Machine-learning estimates, not calculations

Formula  Space group  Case  Functional  Remark  Result
monoclinic HfO2  P21/c  Ag on Hf's site next to Re on Hf's site  ML-predicted HSE  shallow levels aren't counted  (4-/3-) thermodynamic transition level above the valence band edge 5.47 eV
ZnSe  F-43m  Ni migration by the vacancy mechanism, zinc-blende, on Zn's site, paired with a vacancy of Zn, charge -1  surrogate r²SCAN  -  migration barrier 1.34 eV